ML-HSE06+SOC gives Ge/ZnSe0.8125Te0.1875 on Si0.4375Ge0.5625(001) (remark: this method failed a lab check) a conduction band offset ΔE_c (positive if lower in the first layer) of 0.04 eV.

ML-HSE06 gives C12H8N2O6S (Pmn21) a predicted energy gap of 3.14 eV.

ML-r2SCAN+U predicts that VMg3K4F12 (P21) has a predicted energy gap of 2.89 eV.

ML-r2SCAN predicts that CrPmO3 (Pnma) has a modulus of elasticity in shear of 103 GPa.

ML-r2SCAN+rVV10 gives InCdZn3Mg7Te12 (P1) a modulus of elasticity in shear of 12.8 GPa.

ML-r2SCAN gives the (100) surface of Al2SiO4F2 (Pnma) (from the bulk band edges) an ionization potential of 10.54 eV.

ML-r2SCAN predicts that ErOHSe (P213) has a high-frequency dielectric constant ε_∞ of 5.29.

ML-r2SCAN+rVV10 gives InTaO4(010) with an Al(001) overlayer (remark: this method failed a lab check) an interfacial cleavage energy of 1.67 J/m2.